Surrogate-model predictions

1. film of monoclinic ZnAs<sub>2</sub>(100) on monoclinic Lu<sub>2</sub>WO<sub>6</sub>(001): ML-r2SCAN+rVV10 work per unit area to separate the interface into two free surfaces 0.57 J/m2